Machine-learning estimates, not calculations

film of tetragonal BaTe₂(112) on tetragonal Ca₄Sb₂O(001) by estimated r²SCAN+rVV10 → work of separation 0.47 J/m²
film of L12 Ni₃Si(110) on cubic YZn(110) by estimated r²SCAN+rVV10 → work of separation 4.43 J/m²
film of hexagonal Pm(0001) on tetragonal Nb₄O₅(201) by estimated r²SCAN+rVV10 → work of separation 2.32 J/m²
film of rhombohedral TlBiS₂(10-14) on cubic BaSnO₃(110) by estimated r²SCAN+rVV10 → work of separation 0.95 J/m²
Pmmn RuB2(001) on P21/m HfTe3(001) by estimated r²SCAN+rVV10 → work of separation 1.53 J/m²
film of hexagonal Ni₃N(0001) on trigonal Ni₂In₃(10-10) by estimated r²SCAN+rVV10 → work of separation 3.34 J/m²
film of α-Pt₂Si(112) on B2 TiTc(100) by estimated r²SCAN+rVV10 → work of separation 3.71 J/m²
film of Nb(110) on Ca-terminated CaTiO₃(010) by estimated r²SCAN+rVV10 (remark: this method failed a lab check: a work of adhesion's change between two substrates) → work of separation 1.41 J/m²
film of hexagonal ScB₂(11-20) on orthorhombic Co₂Si(100) by estimated r²SCAN+rVV10 → work of separation 4.63 J/m²
film of α-Ga(100) on cubic CoSi₂(111) by estimated r²SCAN+rVV10 → work of separation 1.84 J/m²
film of fcc Pb(100) on hexagonal Pd₂Si(11-21) by estimated r²SCAN+rVV10 → work of separation 1.61 J/m²
film of marcasite-type CuSe₂(010) on rhombohedral Bi₃Se₄(0001) by estimated r²SCAN+rVV10 → work of separation 0.3 J/m²